Surrogate-model predictions

formula & system & theory & binding energy E$_b$ (positive if bound) for (N$_\text{O}$–V$_\text{O}$)[+7] formed from N$_\text{O}$[+5] + V$_\text{O}$[+2] [eV] \\
\hline
monoclinic hafnium dioxide & (N$_\text{O}$–V$_\text{O}$) defect complex & estimated HSE06 & -1.41 \\